All results below come from a machine-learned surrogate that estimates what the named method would give; none is a calculation or measurement. Some random noise has been added.

In this work, the binding energy (cost of moving the two defects far apart, all species neutral) for Li on the Si sublattice paired with a single W atom replacing Si at nearest-neighbour distance in ZrSiO4 at the estimated HSE06 level is about 3.5 eV.
The predicted interface segregation energy for substitutional Be at an interface site in the Ni2Ge (Co2Si type)/Si(110) stack (remark: an idealized interface), using estimated r2SCAN, is about -1.7 eV.
The estimated r2SCAN+rVV10 number for the work of separation after relaxation of an interface holding 12.4 O atoms per square nanometre between Cd(0001) and rock salt-type CaO(110) (remark: this method failed a lab check: a work of adhesion's change between two substrates) is 0.91 J/m².
What does estimated HSE06 give for the pairwise binding energy of one Pt atom in an interstitial position and one Pt atom in an interstitial position in adjacent positions in the SiGe lattice (remark: all defects neutral)? about 1.2 eV.
The estimated r2SCAN+rVV10 prediction for the relaxed work of separation of Ru(0001) bonded to zircon-type YVO4(100) with 0.29 ML of B in between (remark: this method failed a lab check: a work of adhesion's change between two substrates) is 1.4 J/m².
Applied to a pair of adjacent defects in bulk 2H-MoS2 comprising a single Si atom replacing S and the Sc_Mo substitutional defect, estimated HSE06 gives the binding energy (neutral pair relative to its separate neutral parts, positive if bound) as 0.1 eV.
Based on estimated HSE06, the binding energy for the O_i defect immediately neighbouring a single As atom replacing O in wurtzite ZnO (remark: all defects neutral) is estimated at 1.68 eV.
The short answer is that the estimated HSE06 pair binding energy for Al occupying one Ge site and Se occupying one O site side by side in quartz-type GeO2 (remark: all defects neutral) is 0.9 eV.
The estimated HSE06 result for the total cluster binding energy of a monovacancy with one Ge and three Sb substituted in its first shell in silicon (remark: all defects neutral) is 5.2 eV.
